(100)-oriented Y₂ScAlN surface (P4/mmm) by ML-r²SCAN → adsorption energy of OH calculated with the r²SCAN functional -2.84 eV
Ba2MgN2 (Fm-3m), (211) surface by ML-RPBE → S adsorption energy (RPBE) -2.12 eV
(10-12)-oriented TiScB₄ surface (P6/mmm) by an ML model of the study of adsorption in HSE06 (starting from r2SCAN's structures) → hybrid-DFT (HSE06) adsorption energy for *H -1.18 eV
(110)-oriented Co₃Be₅ surface (Cmmm) by ML-r²SCAN → E_ads(H) from r2SCAN -0.80 eV
(211)-oriented AgScZr₂Te₆ surface (I4/mmm) by an ML model of the study of adsorption in HSE06+D4 (starting from r2SCAN's structures) → HSE06-D4 adsorption energy of CO -0.90 eV
Y2ReAl3 (P63/mmc), (21-30) surface by ML-r²SCAN → E_ads(S) from r2SCAN -3.17 eV
Cu13Ga2 (P-1), (113) surface by an ML model of the study of adsorption in HSE06+D4 (starting from r2SCAN's structures) → adsorption energy of fluorine from HSE06 with the D4 dispersion correction -0.47 eV
AlTa3O9 (C2/c), (110) surface by ML-RPBE → *OH adsorption energy ΔE from RPBE 1.48 eV